Ni$_6$YbCu (space group No. 123)
functional: ML-r²SCAN
spin polarization P at the Fermi energy: -81 %

Ac$_2$Th$_2$ZrCO$_{11}$ (space group No. 1)
functional: ML-r²SCAN
valence-band Fröhlich constant: 6

ordered CaTe$_{0.5}$Se$_{0.5}$ (space group No. 122), Te-on-Ca antisite, in the growth that favours it most
functional: ML-r²SCAN+rVV10 with HSE06 band edges
remark: further charges may be stable
defect formation energy at the valence band maximum (q = 0): 1.6 eV

Pr$_3$Ti$_6$In$_2$Ni$_3$Sn$_6$ (space group No. 71)
functional: ML-r²SCAN
E$_{coh}$ with spin-orbit coupling: 4.4 eV per atom

BaAu$_2$Te$_2$ (space group No. 141)
functional: ML-r²SCAN+rVV10
E$_{CB2}$ − E$_{CB1}$: 0.1 eV

Ca$_3$Hf$_4$SnTe$_5$C$_5$ (space group No. 12)
functional: ML-r²SCAN
resistivity–mean free path product along the best axis: 28 ×10⁻¹⁶ Ω m²

CsBiCdTe3 (space group Cmcm)
functional: ML-r²SCAN+rVV10
pressure derivative of the band gap: 10 meV/GPa

Na(100) (Im$\bar{3}$m)/SnO$_2$(100) (P4$_2$/mnm) interface
functional: ML-r²SCAN+rVV10 with HSE06 band edges
remark: this method failed a lab check
Φ$_{Bp}$: 3.5 eV